Machine-learning estimates, not calculations

hexagonal InGaO3 (10-10)/trigonal neodymium oxysulfide (0001); surrogate r2SCAN+rVV10; work of separation per unit area: 1.2 J m⁻²
P6/mmm YbSi2(11-21) on Cmcm YGe(111); surrogate r2SCAN+rVV10; work of separation per unit area: 2.2 J m⁻²